Machine-learning estimates for possibly hypothetical materials (not calculations).

CsAu (Fm-3m), Cs migration by the interstitial mechanism, path: the easiest by ML-HSE06 on a learned potential's paths => E_m 0.20 eV
Ca2ZrNpO6 (P-1, No. 2) by ML-r2SCAN meta-GGA => hole effective mass m_p* 17.0 m_0